CaCuAlSe3 (space group P21/m) / ML-r2SCAN shifted to the HSE06 gap / energy at which direct absorption first reaches 1 per micrometre: 1.95 eV
Ba3NiSb2O9 (space group P-3m1) / ML-r2SCAN+U shifted to the HSE06 gap / energy at which direct absorption first reaches 1 per micrometre: 2.65 eV
Li2GeN2 (space group I-42d) / ML-r2SCAN shifted to the HSE06 gap / energy at which direct absorption first reaches 1 per micrometre: 4.55 eV
C4H12P2O13Mg2 (space group P-1) / ML-r2SCAN+rVV10 shifted to the HSE06 gap / energy at which direct absorption first reaches 1 per micrometre: 7.24 eV
Ca2ErWO4(PO4) (space group Ibca) / ML-r2SCAN shifted to the HSE06 gap / energy at which direct absorption first reaches 1 per micrometre: 3.26 eV
Bi2(SO4)3 (space group Pbcn) / ML-r2SCAN shifted to the HSE06 gap / energy at which direct absorption first reaches 1 per micrometre: 5.76 eV
MgAlRhO4 (space group Imma) / ML-r2SCAN shifted to the HSE06 gap + SOC / energy at which direct absorption first reaches 1 per micrometre: 3.48 eV
Ag2BiAsS4 (space group Pmc21) / ML-r2SCAN shifted to the HSE06 gap / energy at which direct absorption first reaches 1 per micrometre: 1.96 eV
Na8NdCr6GaO16 (space group P2/m) / ML-r2SCAN+U shifted to the HSE06 gap / energy at which direct absorption first reaches 1 per micrometre: 4.60 eV
CaSnV2O8 (space group P-3m1) / ML-r2SCAN shifted to the HSE06 gap / energy at which direct absorption first reaches 1 per micrometre: 5.03 eV
BaBi2Al2O7 (space group R32) / ML-r2SCAN shifted to the HSE06 gap / energy at which direct absorption first reaches 1 per micrometre: 4.76 eV
InAlTeO6 (space group P-31c) / ML-r2SCAN shifted to the HSE06 gap / energy at which direct absorption first reaches 1 per micrometre: 4.25 eV
Ba2YScO5 (space group Cmc21) / ML-r2SCAN shifted to the HSE06 gap / energy at which direct absorption first reaches 1 per micrometre: 4.95 eV
Ra2As2O6 (space group P21/c) / ML-r2SCAN+rVV10 shifted to the HSE06 gap / energy at which direct absorption first reaches 1 per micrometre: 5.47 eV
Ag2LaNpO6 (space group P21/c) / ML-r2SCAN shifted to the HSE06 gap + SOC / energy at which direct absorption first reaches 1 per micrometre: 1.99 eV
K2VAsPO8 (space group P4bm) / ML-r2SCAN+U shifted to the HSE06 gap / energy at which direct absorption first reaches 1 per micrometre: 5.16 eV